ML-r2SCAN gives a (011̄2)-oriented surface of Tl₂Y₅C₃ (R3̄m, No. 166) a work function of 3.03 eV.